Surrogate-model predictions

{"formula": "sapphire (Al2O3)", "case": "substitutional As on the O sublattice next to Fe on the Al site", "xc": "surrogate HSE06", "neutral binding energy [eV]": 1.25}
{"formula": "rhombohedral LaAlO3", "case": "one Sc atom in place of a host La atom directly beside a vacancy on the La sublattice", "xc": "surrogate HSE06", "binding energy of the neutral pair [eV]": 0.39}
{"formula": "polar orthorhombic HfO2", "case": "Mn on Hf's site next to W on Hf's site", "xc": "surrogate HSE06", "energy gain upon Mn_Hf(+2) + W_Hf(+2) → Mn_Hf–W_Hf(+4) [eV]": -0.4}
{"formula": "quartz-type GeO2", "case": "nearest-neighbour configuration of a vacancy on the O sublattice and one Cr atom in an interstitial position", "xc": "ML-estimated HSE06", "pair binding energy for a Fermi level at the host's own trapped hole's level [eV]": -1.76}
{"formula": "zinc-blende GaAs", "sg": "F-43m", "case": "Cr_i defect as a nearest neighbour of substitutional Be on the Ga site", "xc": "estimated HSE06", "remark": "shallow levels aren't counted", "+1/0 level, VBM-referenced [eV]": 0.47}
{"formula": "β-Si3N4", "case": "complex of scandium replacing a silicon atom and titanium in place of one silicon atom", "xc": "estimated HSE06", "remark": "shallow levels aren't counted", "ε(0/-1) measured down from the conduction band edge [eV]": 5.18}
{"formula": "m-ZrO2", "case": "scandium atom occupying a zirconium site beside indium at a zirconium site", "xc": "ML-estimated HSE06", "binding energy for all-neutral constituents [eV]": 1.02}
{"formula": "wurtzite GaN", "case": "Y replacing a Ga atom beside Mn at a Ga site", "xc": "ML-predicted HSE06", "remark": "shallow levels aren't counted", "ε(+2/+1) − E_V [eV]": 0.39}